Surrogate-model predictions

The C_O substitutional defect and interstitial Co side by side in polar orthorhombic HfO2 was studied in estimated HSE06, where its binding energy (attraction positive) for C_O(+2) + Co_i(+1) → C_O–Co_i(+3) equals 0.84 eV.
The first-neighbour pair formed by the F interstitial and Ca at a site normally held by C in 4H-SiC was studied in surrogate HSE06, where its binding energy for all-neutral constituents equals 3.18 eV.